glassy Si₃₁Se₆₉
functional: an ML model of a learned potential
mass density: 3.05 g/cm3

Pt6GaBi (P4/mmm), (001) surface
functional: ML-r2SCAN meta-GGA
work function Φ: 4.24 eV

amorphous Ge17Te54Se23S6
functional: ML-r²SCAN with HSE06's shift
remark: a learned potential made the glass; this method failed a lab check
estimated optical band gap (Tauc): 0.84 eV

InGaP₂(001) (P-4m2) [zincblende (100)]/BeTe(110) (F-43m) interface
functional: ML-r²SCAN+rVV10 with HSE06 band edges
valence band step from BeTe to InGaP₂: -0.05 eV